Values estimated by a neural network for materials that may not exist:

Calculations on Ta4FeCoGePN2 (space group Amm2) with ML-r2SCAN yield a smallest principal plasma frequency of 1.47 eV.
With ML-r2SCAN, we obtain for orthorhombic Ta5Nb5NiGe6Ru (space group Amm2) a smallest principal plasma frequency of 2.18 eV.
With ML-r2SCAN, we obtain for orthorhombic La3Cu4Sb4 (space group Immm) a smallest principal plasma frequency of 1.95 eV.
Calculations on Ga4Bi3As (space group R3m) with ML-r²SCAN+rVV10 yield a smallest principal plasma frequency of 0.71 eV.
Calculations on monoclinic NiPtSe4 (space group P2/m) with ML-r²SCAN+rVV10 yield a smallest principal plasma frequency of 2.76 eV.
Calculations on Ca3Mn3Al13Ir6Pd4Rh3 (space group P4mm) with ML-r2SCAN yield a smallest principal plasma frequency of 1.84 eV.
With ML-r2SCAN, we obtain for tetragonal YRhRu2C (space group P4/mmm) a smallest principal plasma frequency of 4.06 eV.
Calculations on trigonal SrThAg2Ge2 (space group P3m1) with ML-r2SCAN yield a smallest principal plasma frequency of 0.69 eV.
Calculations on tetragonal CaGd2SiN (space group P4/mmm) with ML-r2SCAN yield a smallest principal plasma frequency of 2.66 eV.
Calculations on trigonal BaAlGePd13Au (space group P-3m1) with ML-r2SCAN yield a smallest principal plasma frequency of 2.34 eV.
Calculations on trigonal Y6Ga2N (space group P-3m1) with ML-r2SCAN yield a smallest principal plasma frequency of 1.91 eV.
Calculations on Ba2Y2Zn3 (space group R-3m) with ML-r2SCAN yield a smallest principal plasma frequency of 1.67 eV.
Calculations on tetragonal Pt2Mg4GaGe3 (space group P-4m2) with ML-r2SCAN yield a smallest principal plasma frequency of 4.17 eV.
Calculations on monoclinic SrSn3Te6P2Se2 (space group P21/m) with ML-r²SCAN+rVV10 yield a smallest principal plasma frequency of 0.46 eV.
Calculations on tetragonal SrCu4Al2 (space group I4/mcm) with ML-r2SCAN yield a smallest principal plasma frequency of 4.52 eV.
Calculations on tetragonal ZrNiAuIn (space group P4mm) with ML-r2SCAN yield a smallest principal plasma frequency of 4.32 eV.
Calculations on monoclinic Fe3Rh4Cu2 (space group C2/m) with ML-r2SCAN yield a smallest principal plasma frequency of 3.67 eV.
Calculations on tetragonal Cs4Ca3Ta3Mn3Sn (space group I-42m) with ML-r2SCAN yield a smallest principal plasma frequency of 0.55 eV.
Calculations on monoclinic Ba6Sr12Hf2GePt9 (space group C2/m) with ML-r2SCAN yield a smallest principal plasma frequency of 1.27 eV.
Calculations on Mg4Al (space group I4/m) with ML-r2SCAN yield a smallest principal plasma frequency of 7.63 eV.
With ML-r2SCAN, we obtain for orthorhombic CaYPt2Al4 (space group Amm2) a smallest principal plasma frequency of 3.56 eV.
Calculations on orthorhombic BaAl4Pt2AuSe (space group Amm2) with ML-r2SCAN yield a smallest principal plasma frequency of 2.10 eV.
With ML-r2SCAN, we obtain for tetragonal W4Al5Cu (space group P4/mmm) a smallest principal plasma frequency of 2.79 eV.
With ML-r2SCAN, we obtain for WFe5Mn4 (space group P4/mmm) a smallest principal plasma frequency of 1.36 eV.